Surrogate-model predictions

* TaSe3(001) [P2_1/m]/CdZnTe2(112) [P-4m2] [zincblende (110)]: ML-r2SCAN+rVV10 (remark: this method failed a lab check: work of separation) work of separation 0.31 J m-2
* ThTe(110) [Pm-3m]/InGaP2(100) [P-4m2] [zincblende (110)]: ML-r2SCAN+rVV10 (remark: this method failed a lab check: work of separation) work of separation 1.67 J m-2
* In(101) [I4/mmm]/Ag2SeO4(001) [Fddd]: ML-r2SCAN+rVV10 (remark: this method failed a lab check: work of separation) work of separation 0.99 J m-2
* SrF2(111) [Fm-3m]/HfO2(110) [Fm-3m]: ML-r2SCAN+rVV10 work of separation 1.33 J m-2
* Pt(111) [Fm-3m]/AgCd2GaS4(100) [Pmn2_1]: ML-r2SCAN+rVV10 (remark: this method failed a lab check: work of separation) work of separation 1.55 J m-2
* PdHg(111) [P4/mmm]/ErAs(100) [Fm-3m]: ML-r2SCAN+rVV10 work of separation 1.72 J m-2
* MoS2(0001) [P6_3/mmc]/SrCu2O2(100) [I4_1/amd]: ML-r2SCAN+rVV10 work of separation 0.69 J m-2
* film of Pt3Sn(111) on AlF3(11−20): ML-r2SCAN+rVV10 (remark: this method failed a lab check: a work of adhesion's change between two substrates) work of separation 0.33 J m-2